Q: What does ML-r²SCAN give for crystalline Hf3Ti on amorphous ZrO2 with 7 O/nm² between them (remark: a learned potential made the glass)?
A: The unrelaxed W_sep is 3.3 J/m².

Q: What does ML-r²SCAN give for a-ZrO2 with a crystalline Pd3Al metal gate, with 2 interfacial O atoms per nm² (remark: a learned potential made the glass)?
A: The unrelaxed W_sep is 2.6 J/m².

Q: What does ML-r²SCAN give for a-Al2O3 with a crystalline MoOs metal gate, with 4.5 interfacial O atoms per nm² (remark: a learned potential made the glass)?
A: The unrelaxed W_sep is 2.0 J/m².

Q: What does ML-r²SCAN give for a-ZrO2 with a crystalline Mo3Zn metal gate, with 2 interfacial O atoms per nm² (remark: a learned potential made the glass)?
A: The unrelaxed W_sep is 2.7 J/m².

Q: What does ML-r²SCAN give for TlTc on amorphous SiO2 (remark: a learned potential made the glass)?
A: The unrelaxed W_sep is 0.1 J/m².

Task: estimate the ML-r²SCAN result for a-ZrO2 with a crystalline Ni3Rh metal gate (remark: a learned potential made the glass).
Answer: unrelaxed W_sep 1.5 J/m²

Q: What does ML-r²SCAN give for a-Al2O3 with a HfZr metal gate, with 2 interfacial O atoms per nm² (remark: a learned potential made the glass)?
A: The unrelaxed W_sep is 3.4 J/m².

Q: What does ML-r²SCAN give for a-ZrO2 with a crystalline Sc3Os metal gate, with 4.5 interfacial O atoms per nm² (remark: a learned potential made the glass)?
A: The unrelaxed W_sep is 4.6 J/m².